Source of all values: a machine-learned model estimating the named method's output, not calculations or measurements. Some random noise has been added.

For Pd(001) on rock salt-type NbN(001) with 10.3 atoms of C per square nanometre where the two meet (remark: not checked against measurements), we find the ML-predicted r2SCAN relaxed work of separation to be 0.95 J/m2.
Note that the ML-predicted HSE06 pair binding energy (neutral charge states, negative if unbound) for the Sn_Ge substitutional defect and the Li_i defect side by side in SiGe, ordered as zinc blende (the real alloy is random) is 0.4 eV.
In this work, the defect binding energy (pair and separate parts all uncharged, positive means bound) for zinc-blende GaAs with the Ti_i defect sitting right next to the Ag-on-Ga substitution at the ML-predicted HSE06 level is 2.4 eV.
For reference, the ML-predicted HSE06 binding energy (energy released when two neutral defects form a neutral pair) for W at an interstitial site as a nearest neighbour of the Cr interstitial in α-Al2O3 is -0.89 eV.
